Sn-ended CaSnO₃(010) (orthorhombic perovskite structure)–CoAl(110) interface | ML-r2SCAN+rVV10 with HSE06 band edges | n-type SBH: 1.0 eV
Pt(111) on YOF(0001) (rhombohedral oxyfluoride structure) | ML-r2SCAN+rVV10 with HSE06 band edges | n-type SBH: 4.3 eV
CaSnO₃(001) (orthorhombic perovskite structure)–Pb(111) interface | ML-r2SCAN+rVV10 with HSE06 band edges | n-type SBH: 0.7 eV
HfGeO₄(112) (scheelite structure)–Co(0001) interface | ML-r2SCAN+rVV10 with HSE06 band edges | n-type SBH: 2.8 eV
LaOBr(001) (matlockite structure)–Ti(0001) interface | ML-r2SCAN+rVV10 with HSE06 band edges | n-type SBH: 1.1 eV
Pt3Sn(111) on LiCl(001) (rock salt structure) | ML-r2SCAN+rVV10 with HSE06 band edges | n-type SBH: 4.6 eV
Os(0001) on Ta2O5(111) (B-type pentoxide structure) | ML-r2SCAN+rVV10 with HSE06 band edges | n-type SBH: 1.4 eV
BaO-ended BaSnO₃(001) (cubic perovskite structure)–Zn(0001) interface | ML-r2SCAN+rVV10 with HSE06 band edges | n-type SBH: -0.3 eV
InTaO₄(010) (wolframite structure)–Ni(001) interface | ML-r2SCAN+rVV10 with HSE06 band edges | n-type SBH: 1.8 eV
BeO(101̄0) (wurtzite structure)–CuPd(110) interface | ML-r2SCAN+rVV10 with HSE06 band edges | n-type SBH: 5.6 eV
YVO₄(110) (zircon structure)–Na(110) interface | ML-r2SCAN+rVV10 with HSE06 band edges | n-type SBH: 0.1 eV
Cr(110) on PbO(001) (litharge structure) | ML-r2SCAN+rVV10 with HSE06 band edges | n-type SBH: 0.5 eV
InTaO₄(1̄11) (wolframite structure)–V(110) interface | ML-r2SCAN+rVV10 with HSE06 band edges | n-type SBH: 1.3 eV
Zn(0001) on AlF3(10−10) (rhombohedral trifluoride structure) | ML-r2SCAN+rVV10 with HSE06 band edges | n-type SBH: 1.9 eV
ZrO₂(111) (baddeleyite structure)–Fe(110) interface | ML-r2SCAN+rVV10 with HSE06 band edges | n-type SBH: 1.3 eV
ZnAl₂O₄(001) (spinel structure)–Ag(111) interface | ML-r2SCAN+rVV10 with HSE06 band edges | n-type SBH: 2.5 eV